These calculated values have been blurred a little, so none is exact

## θ-Al2O3, interstitial In atom in the +1 charge state
approximate HSE06 results
migration barrier (along [0 1 0]): 1.12 eV

## HfO2 in Pca21, Al hopping via vacancies, polar orthorhombic, on Hf's site, paired with a vacancy of Hf, charge -5
approximate HSE06 results
remark: The guest and the vacancy have formal charges of one sign, so they may repel, and be kept together only by the definition
energy barrier for diffusion (excluding formation) (along [0 0 1]): 2.15 eV

## β-Ga2O3, Zn-on-Ga substitution as a nearest neighbour of substitutional C on the O site
approximate HSE06 results
binding energy (positive if they attract) (C_O(0) + Zn_Ga(-1) → C_O–Zn_Ga(-1)): -0.1 eV

## wurtzite AlN, first-neighbour pair formed by interstitial N and the S_N substitutional defect
approximate HSE06 results
binding energy (positive if they attract) (S_N(+1) + N_i(-1) → S_N–N_i(0)): 1.08 eV

## wurtzite ZnO in P63mc, complex of Cl replacing an O atom and a V_O vacancy
approximate HSE06 results
position of the +3/+1 level above the VBM: 0.98 eV

## 4H-SiC, substitutional B on the C sublattice paired with a Si vacancy
approximate HSE06 results
remark: B_C–v_Si(-1) can rearrange into a lower defect; B_C–v_Si can rearrange into a lower defect; v_Si can rearrange into a lower defect
energy released by the reaction B_C(-1) + v_Si(0) → B_C–v_Si(-1): 1.85 eV